Machine-learning estimates, not calculations

Formula; Symmetry; Case; Method; Result
rutile SnO2; P42/mnm; vacant tin site beside a carbon atom occupying a tin site; ML-predicted HSE06; binding energy (positive if they attract) (C_Sn(0) + v_Sn(-1) → C_Sn–v_Sn(-1)) 1.49 eV
quartz (SiO2); P3221; nearest-neighbour configuration of a single Li atom replacing Si and C at a site normally held by O; surrogate HSE06; binding energy for C_O(0) + Li_Si(-3) → C_O–Li_Si(-3) 0.01 eV
β-Si3N4; -; Zr on Si's site next to interstitial K; estimated HSE06; complex binding energy with E_F at the valence band's top 0.3 eV
4H-SiC; P63mc; nearest-neighbor pair of P at a Si site and a K atom occupying a Si site; surrogate HSE06; fixed-charge binding energy for K_Si(+1) + P_Si(+1) → K_Si–P_Si(+2) 0.06 eV
monoclinic HfO2; -; interstitial Cr next to interstitial N; ML-HSE06; binding energy (positive if they attract) (Fermi level at mid-gap) 1.59 eV
wurtzite AlN; P63mc; In substituting for Al and Be at a site normally held by Al side by side; ML-HSE06; binding energy of the 0 complex 0.09 eV
cubic ZnTe; -; nearest-neighbor pair of a Zn vacancy and a Sr_Zn substitution; estimated HSE06; pair binding energy at total charge 0 0.54 eV
hexagonal BN; -; complex of an I_N substitution and a V_N vacancy; ML-estimated HSE06; pair binding energy (I_N(+1) + v_N(0) → I_N–v_N(+1)) 3.08 eV
Hf0.5Zr0.5O2 in hafnia's polar orthorhombic form, with Hf and Zr in alternate (001) planes; -; nearest-neighbor pair of carbon in place of one oxygen atom and arsenic replacing a hafnium atom; estimated HSE06; binding energy (positive if they attract) (between neutral defects) 2.85 eV
α-Al2O3; R-3c; nearest-neighbor pair of a N_O substitution and gallium at an aluminum site; ML-HSE06; binding energy with the Fermi level at mid-gap 0.24 eV
C; Fd-3m; Pt substituting for C paired with Sn in place of one C atom; ML-HSE06; fixed-charge binding energy for Pt_C(-1) + Sn_C(0) → Pt_C–Sn_C(-1) 0.83 eV
wurtzite ZnO; -; one As atom in place of a host Zn atom paired with an extra Mn atom between lattice sites at nearest-neighbour distance; ML-HSE06; binding energy of the neutral pair 0.74 eV
rutile TiO2; -; Te at an O site beside a Mo_Ti substitution; surrogate HSE06; binding energy (positive if they attract) (between neutral defects) 0.18 eV
quartz-type GeO2; -; complex of one N atom in place of a host O atom and Mo at a site normally held by Ge at nearest-neighbour separation; ML-estimated HSE06; binding energy when E_F lies at mid-gap 2.19 eV
wurtzite GaN; P63mc; substitutional P on the N site immediately neighbouring an interstitial Cr atom; estimated HSE06; binding energy (Fermi level at mid-gap) 0.41 eV
diamond cubic Si; Fd-3m; nearest-neighbor pair of a Cr_i interstitial and a Co atom at an interstitial site; ML-estimated HSE06; binding energy associated with Co_i(+1) + Cr_i(+1) → Co_i–Cr_i(+2) -0.09 eV
crystalline InGaZnO4, with Ga and Zn ordered in rows; -; complex of substitutional niobium on the gallium sublattice and niobium substituting for indium; estimated HSE06; neutral binding energy -0.81 eV
bixbyite In2O3; Ia-3; beryllium at an indium site paired with carbon at an oxygen site; ML-estimated HSE06; defect-pair binding energy for Be_In(-1) + C_O(+6) → Be_In–C_O(+5) 4.24 eV
In0.5Ga0.5As, with In and Ga in alternate (001) planes (the real alloy is mostly random); -; vacancy left by a missing Ga atom with Li at an interstitial site as its nearest neighbour; estimated HSE06; binding energy of the -2 complex 1.5 eV
monoclinic ZrO2; -; O interstitial beside a Li interstitial; ML-predicted HSE06; binding energy (positive if they attract) (Li_i(+1) + O_i(0) → Li_i–O_i(+1)) 0.2 eV
beta-Ga2O3; C2/m; first-neighbour pair formed by Cu at an interstitial site and the Mo-on-Ga substitution; ML-predicted HSE06; binding energy when E_F lies at the host's own trapped hole's level -2.28 eV
hexagonal La2O3; -; interstitial Na paired with In occupying one La site at nearest-neighbour distance; ML-predicted HSE06; defect-pair binding energy for In_La(0) + Na_i(+1) → In_La–Na_i(+1) 0.38 eV
orthorhombic Si2N2O; -; Fe atom at an interstitial site next to a Ni interstitial; ML-HSE06; energy lowering upon pairing, Fe_i(+1) + Ni_i(0) → Fe_i–Ni_i(+1) 0.52 eV
tetragonal SrTiO3; -; rhenium in place of one titanium atom paired with a tungsten atom occupying a strontium site; ML-predicted HSE06; energy lowering upon pairing, Re_Ti(0) + W_Sr(+1) → Re_Ti–W_Sr(+1) 0.49 eV
rock-salt MgO; -; substitutional P on the O site as a nearest neighbour of substitutional Ti on the Mg site; ML-estimated HSE06; binding energy (positive if they attract) (Fermi level at mid-gap) 2.15 eV
2H-WSe2; P63/mmc; O_Se-Ti_W pair; surrogate HSE06; binding energy for E_F pinned at the valence band's top 0.4 eV
bulk 2H-MoS2; -; 1NN complex of Ta on the Mo sublattice with interstitial Na; estimated HSE06; binding energy with the Fermi level at the conduction band's bottom 0.38 eV
sphalerite-type CdTe; -; Ge on Cd's site next to Sn on Cd's site; estimated HSE06; binding energy for Ge_Cd(0) + Sn_Cd(+2) → Ge_Cd–Sn_Cd(+2) 0.25 eV
germanium; -; Be_Ge-Bi_Ge complex; estimated HSE06; pair binding energy (Be_Ge(-2) + Bi_Ge(+1) → Be_Ge–Bi_Ge(-1)) 0.83 eV